Estimated by a model fitted to DFT

Compound, Method, Remark, Work of separation [J m⁻²]
Cmcm YGe(010) on Im-3m Na(110), ML-estimated r²SCAN+rVV10, -, 0.95
VRh3(100)/InGaSb2(100) [zincblende (110)], ML-estimated r²SCAN+rVV10, this method failed a lab check: work of separation, 2.81
Sr2Ru3O10(10-1)/Al(100), ML-estimated r²SCAN+rVV10, -, 3.87
Fd-3m Bi2Ru2O7(100) on P63mc CdSe(11-20), ML-estimated r²SCAN+rVV10, this method failed a lab check: work of separation, 0.97
Ti3Al(0001)/tetragonal MoO2(101), ML-estimated r²SCAN+rVV10, -, 4.38
I4/mcm Hf2Si(001) on Pm-3m Sc3InN(100), ML-estimated r²SCAN+rVV10, -, 3.28
monoclinic MoO2(100)/Co2MnGa(110), ML-estimated r²SCAN+rVV10, -, 2.02
Cd(10-10)/YB2(11-20), ML-estimated r²SCAN+rVV10, -, 1.97
FeRh(100)/ZnAl2O4(100), ML-estimated r²SCAN+rVV10, this method failed a lab check: work of separation, 3.07
Cu3VSe4(100)/CoAsS(010), ML-estimated r²SCAN+rVV10, -, 0.93
CaWO4(101)/TcP3(100), ML-estimated r²SCAN+rVV10, -, 0.43
Ti2GaC(0001)/rhombohedral BaTiO3(11-20), ML-estimated r²SCAN+rVV10, this method failed a lab check: work of separation, 2.62